Surrogate-model predictions

monoclinic ZrO2, Co(i), q = +2 by ML-predicted r2SCAN → activation energy for migration 3.16 eV